# Values estimated by a neural network for possibly hypothetical materials (not calculations)

amorphous (La2O3)0.351(HfO2)0.568(SiO2)0.081
functional: ML-r2SCAN with HSE06's shift
remark: a learned potential made the glass; this method failed a lab check
predicted Tauc gap: 5.46 eV

tellurium disulfide (0001) surface (R-3m, rhombohedral), from the bulk band edges
functional: ML-r2SCAN+rVV10
ionization potential: 6.08 eV

bilayer VCl3
functional: ML-r2SCAN+rVV10
remark: this method failed a lab check
work of separation: 0.199 J/m²

ZrCr2/InAlP2(001)
functional: ML-r2SCAN with HSE06 band edges
remark: this method failed a lab check
electron barrier: 0.93 eV

RhMgH2 (P4/mmm, tetragonal)
functional: ML-r2SCAN
shear modulus: 61 GPa

MoDyO4Br (C2/m, monoclinic)
functional: ML-r2SCAN
static dielectric constant: 9.9

FeBSe3 (C2/m, monoclinic), Sb_Fe
functional: ML-r2SCAN with HSE06 band edges
remark: further charges may be stable
transition level above valence band (+1/0): 0.53 eV

CoCuSiS4 (Pbcn, orthorhombic)
functional: ML-r2SCAN+rVV10
formation energy: -0.57 eV per atom

amorphous Hf0.61Al0.39O1.523N0.188
functional: ML-r2SCAN with HSE06's shift
remark: a learned potential made the glass; this method failed a lab check
predicted Tauc gap: 4.56 eV

F-43m CuBr(100) on R-3 La4Ti3O12(10-14)
functional: ML-r2SCAN+rVV10
remark: this method failed a lab check
work of separation: 0.84 J/m²

amorphous Zr49W6Ge5N40
functional: ML-r2SCAN
remark: a learned potential made the glass; the modulus is about 15% above a fully relaxed glass's
Young's modulus: 175 GPa

Mg2Ge2Rh3Au3F26 (P-1)
functional: ML-HSE06
electronic permittivity: 2.89

amorphous (HfO2)0.699(Al2O3)0.227(ZrO2)0.074
functional: ML-r2SCAN+rVV10
remark: a learned potential made the glass
formation energy: -3.56 eV/atom

Fe3ZrGeB2Sb (I4mm, tetragonal)
functional: ML-r2SCAN
plasma frequency: 2.39 eV

crystalline PdAl on amorphous ZrO2
functional: ML-r2SCAN
remark: a learned potential made the glass
unrelaxed work of separation: 1.93 J/m²

Zr71Ni29 glass
functional: ML-r2SCAN
remark: a learned potential made the glass; the modulus is about 15% above a fully relaxed glass's
Young's modulus: 71 GPa